Learned estimates of DFT results for materials that may not exist (not simulated directly):

Calculations on orthorhombic Ba2Eu2ZnSiO8 in #62 with ML-r²SCAN yield a hole effective mass m_h* of 5.4 m₀.
With an ML model of the study of adsorption in HSE06 (starting from r2SCAN's structures), we obtain for the (101) tetragonal La5Co2Pd surface in #140 a CO adsorption energy (HSE06) of -2.64 eV.
Calculations on the (111) cubic CrAu2Zn surface in #225 with ML-r²SCAN yield a surface formation energy of 1.18 J/m^2.
With ML-r2SCAN with HSE06 band edges, we obtain for N on O's site in Sr6ZrO8 in Fm-3m (remark: further charges may be stable) a (0/-) acceptor level above the valence band of 2.46 eV.
Calculations on cubic ordered In0.875Ga0.125As in #216 with ML-DD-r2SCANH with spin-orbit coupling yield a predicted band gap of 0.34 eV.
With ML-r²SCAN, we obtain for monoclinic MoMnC in #14 a predicted band gap of 0.00 eV.
Calculations on orthorhombic CoSnO(BO3) in #62 (for T = 300 K) with ML-r2SCAN+U yield a lattice contribution to thermal conductivity in the isotopically pure limit of 5.9 W/m-K.
Calculations on the La0.5Bi0.5Al0.25Sc0.75O3–Pb0.5Ca0.5SnO3 heterointerface, pseudomorphic on PrScO3(001) with an ML model of a dielectric-dependent hybrid with spin–orbit coupling (remark: this method failed a lab check) yield a hole barrier from La0.5Bi0.5Al0.25Sc0.75O3 into Ca0.5Pb0.5SnO3 of 0.07 eV.
Calculations on LiSc(SeO4)2 in I-4 with ML-HSE06 yield a predicted band gap of 5.24 eV.
Calculations on the (111) cubic actinium oxide surface in #206 with ML-r2SCAN+rVV10 yield an ionization potential of 4.51 eV.
With ML-r²SCAN, we obtain for Si3Al on amorphous HfSiO4 (remark: a learned potential made the glass; this method failed a lab check) a Φ_m,eff of 3.94 eV.
Calculations on amorphous Si0.57Al0.25Y0.18O1.78 with ML-r2SCAN with HSE06's shift (remark: a learned potential made the glass; this method failed a lab check) yield a predicted optical gap E_opt from Tauc extrapolation of 6.55 eV.
Calculations on triclinic Na2TlBiS3 in #2 with ML-r2SCAN+rVV10 yield an E_f of -0.83 eV/atom.
With ML-r2SCAN+rVV10 with HSE06 band edges, we obtain for I-42d AgGaTe2(110) on P21/c NdSe2(100) (remark: 4f levels left out) a hole barrier from AgGaTe2 into NdSe2 of 0.22 eV.
With ML-r²SCAN, we obtain for the (10-10) trigonal MoCu5 surface in #150 a surface formation energy of 1.87 J/m^2.
Calculations on a neutral N vacancy in Zr2Ti4Zn3N3 in C2/c (N-rich) with ML-LDA yield an E_form of 4.64 eV.